| compound | symmetry | system | method | remark | result |
|---|---|---|---|---|---|
| LiGa (111) on LiNbO3 (11-20) | - | - | ML-r2SCAN+rVV10 | this method failed a lab check | work of separation (WoS) 1.02 J m⁻² |
| ZnGeI4 | P1 | - | ML-DFT (r2SCAN) | - | CBM effective mass 0.74 m0 |
| ML MoS2 contacted by TaN (100) | - | - | ML-r2SCAN+rVV10 | - | work of separation without relaxation 1.63 J m⁻² |
| Be gate electrode on amorphous HfSiO4, interfacial oxygen 7 nm⁻² | - | - | ML-DFT (r2SCAN) | a learned potential made the glass | ideal work of separation with unrelaxed surfaces 2.25 J m⁻² |
| Au5Ir2Sn7FeSc(001) | Pmmm | - | ML-r2SCAN+rVV10 | - | E_surf 1.03 J m⁻² |
| glassy InPbOx (In:Pb = 69:31) | - | - | ML-r2SCAN+rVV10 | a learned potential made the glass | mass density (ρ) 7.32 g/cm^3 |
| Ag (110) contact to MgS (100) | - | - | ML-r2SCAN+rVV10 with HSE06 band edges | this method failed a lab check | electron injection barrier 1.35 eV |
| CaSb4O9 | P2/c | (111) surface | ML-RPBE | - | ΔE_ads(HCOO) at the RPBE level -0.33 eV |
| amorphous Si66B18Mg11Al5 oxide | - | - | ML-r2SCAN+rVV10 | a learned potential made the glass | per-atom formation energy -2.90 eV/atom |
| Hf3As4O20 | P-1 | - | ML-DFT (r2SCAN) | - | incompressibility 38.0 GPa |
| zirconium (Zr) | P6_3/mmc | dilute Mn impurity | ML-DFT (r2SCAN) | - | solution energy referenced to the solute's elemental chemical potential 0.36 eV |
| In3PdRh2Mg3 | P-62m | - | ML-DFT (r2SCAN) | - | plasma frequency 4.78 eV |
| Sn3Ti4CaO12 | P2_1/m | - | ML-DFT (r2SCAN) | - | CBM effective mass 2.10 m0 |
| Hf2Ni15Y2 | R-3m | - | ML-DFT (r2SCAN) | - | incompressibility 175 GPa |
| In0.6875Ga0.3125As0.1875Sb0.8125–Zn0.4375Cd0.5625S0.3125Te0.6875 heterointerface, coherently strained to (001)-oriented InSb | - | - | ML-HSE06 + SOC | this method failed a lab check | valence band offset ΔEv (positive if lower in Zn0.4375Cd0.5625S0.3125Te0.6875) 0.57 eV |
| VNi2Ga/diamond (111) contact | - | - | ML-r2SCAN with HSE06 band edges | this method failed a lab check | electron injection barrier 4.08 eV |
| amorphous Ti0.8La0.2O1.63N0.18 gate dielectric on GaN | - | - | ML-r2SCAN with hybrid band edges | a learned potential made the glass; this method failed a lab check | CBO (Ti0.8La0.2O1.63N0.18 relative to GaN) 0.64 eV |
| LiC4N3 | P-1 | - | ML-DFT (r2SCAN) | - | E_f 0.08 eV/atom |
| In2CuPS2 | I-4m2 | neutral Cu vacancy (VCu), Cu-rich | ML-r2SCAN+rVV10 | - | defect formation enthalpy ΔHf 0.62 eV |
| V4Al | I4/m | (121) surface | ML-BEEF-vdW, on RPBE's structures | - | adsorption energy ΔE_N calculated with the BEEF-vdW functional -2.43 eV |
| MgAlB4 | P6/mmm | - | ML-r2SCAN+rVV10 | - | shear modulus of elasticity 141 GPa |
| GaSb–InAs0.125P0.3125Sb0.5625 heterointerface, coherently strained to (001)-oriented In0.875Al0.125As | - | - | ML-HSE06 + SOC | this method failed a lab check | conduction band offset ΔEc (positive if lower in GaSb) -0.54 eV |
| BeZr gate electrode on amorphous ZrO2, interfacial oxygen 2 nm⁻² | - | - | ML-DFT (r2SCAN) | a learned potential made the glass | ideal work of separation with unrelaxed surfaces 4.12 J m⁻² |
| CuSeO4·H2O | P-1 | - | ML-hybrid DFT (HSE06) | - | ε∞ 2.96 |
| amorphous Sn0.8Ga0.2O1.9 gate dielectric on ML WS2 | - | - | ML-r2SCAN with hybrid band edges | a learned potential made the glass; this method failed a lab check | CBO (Sn0.8Ga0.2O1.9 relative to WS2) -1.70 eV |
| Mg5CaS6 | C2/m | S vacancy (VS) | ML-hybrid DFT (HSE06) | further charges may be stable | (+1/0) charge transition level above the VBM 2.78 eV |
| Cu2CeSr2S5(001) | C2/m | - | ML-DFT (r2SCAN) | - | E_surf 0.52 J m⁻² |
| Cs (110) on Ru (0001) | - | - | ML-r2SCAN+rVV10 | this method failed a lab check | work of separation (WoS) 1.23 J m⁻² |
| Zr3Co8Ni | R3m | Ni and Zr on each other's sites, charge: 0 | ML-DFT (r2SCAN) | - | ΔE for site exchange of a nearby atom pair 0.29 eV |
| TcRe3C2 | P6_3/mmc | - | ML-DFT (r2SCAN) | - | plasma frequency 4.98 eV |
| PtSr4O6(11-20) | R-3c | - | an ML model of the study of adsorption in HSE06+D4 (starting from r2SCAN's structures) | - | ΔE_H* (HSE06+D4) -0.42 eV |
| Rh2LaY2 | C222_1 | - | ML-DFT (r2SCAN) | - | plasma frequency 2.24 eV |